Machine-learning estimates, not calculations

orthorhombic N₂OSi₂ (No. 36), tin diffusing interstitially, q = 0; ML-estimated HSE06; migration barrier 0.82 eV
monoclinic O₂Zr (No. 14), niobium diffusing interstitially, q = +3; ML-HSE06; migration barrier 2.32 eV